Surrogate-model predictions for known or invented materials (not calculations):

[ML-DFT (r2SCAN)] Cs3BiSb2O6 in P-3m1: bulk modulus B0 = 41.1 GPa
[ML-r2SCAN+rVV10] B7H5KO5S in P-1: bulk modulus B0 = 18.5 GPa
[ML-DFT (r2SCAN)] tetragonal Zr5Be4Si in P4/mmm: bulk modulus B0 = 118 GPa
[ML-DFT (LDA)] monoclinic Y4Fe2In5 in P2/m: bulk modulus B0 = 72 GPa
[ML-r2SCAN+rVV10] Ba3Cu2Ru4 in C2/m: bulk modulus B0 = 56 GPa
[ML-DFT (r2SCAN)] orthorhombic BaPtIn2 in Cmcm: bulk modulus B0 = 52 GPa
[ML-r2SCAN+D4] Na4Zn2P2S in P-3m1: bulk modulus B0 = 42.7 GPa
[ML-DFT (r2SCAN)] monoclinic K4Ag2InAlP4 in P21: bulk modulus B0 = 33.1 GPa